Task: estimate the ML-r²SCAN result for ordered Ba0.5Ca0.5ZnGa in P-3, no. 147.
Answer: reflectance at 633 nm 57.9 %

Q: What does ML-r²SCAN give for Sr3Ag2I9 in P-1, no. 2?
A: The reflectance at 633 nm is 9.6 %.